1. alpha-molybdenum digermanide (113): ML-RPBE work function 4.31 eV